According to ML-r2SCANh, of the electrons alone, at long wavelengths, ErLaO₃ (space group C2/c) has a birefringence magnitude of 0.04.
At the ML-r2SCAN with HSE06 band edges level, Mg at the La position (MgLa) in CaInLaO₄ (space group Pca2₁) (under the most favorable growth conditions for the defect) (remark: further charges may be stable) shows a charge-state 0 formation energy (EF at the VB maximum) of 2.3 eV.